Formula & Symmetry & Case & Theory & Remark & Result \\
\hline
Mo$_{8}$VCu$_{15}$O$_{32}$ & P1 & neutral vacancy on the O sublattice, O-rich growth conditions & ML-r2SCAN & - & formation energy 3.74 eV \\
PtCu$_{5}$Zn$_{11}$Mg$_{4}$Hf & Amm2 & - & ML-r2SCAN & - & formation energy -0.20 eV/atom \\
YTa3Cu6Au3 & Imm2 & - & ML-LDA & - & formation energy -0.14 eV/atom \\
AuAg$_{2}$Pt & R$\bar{3}$m & (0001)-oriented surface & ML-RPBE & - & adsorption energy of CH3 by RPBE 1.30 eV \\
F-43m CdSe(110) on Pm-3m TlBr(110) & - & - & ML-r2SCAN+rVV10 with HSE06 band edges & - & valence offset (film less substrate) 0.42 eV \\
BaSb$_{8}$O$_{21}$ & P$\bar{1}$ & - & ML-r2SCAN+U & - & shear modulus 72 GPa \\
Mo(110)/1L-PdS$_{2}$ contact & - & - & ML-r2SCAN+rVV10 with HSE06 band edges & this method failed a lab check & electron barrier 1.07 eV \\
tetragonal Cu$_{2}$ZnSiTe$_{4}$(001)/hexagonal AlN(10$\bar{1}$0) stack & - & - & ML-r2SCAN+rVV10 with HSE06 band edges & - & valence offset (film less substrate) 2.22 eV \\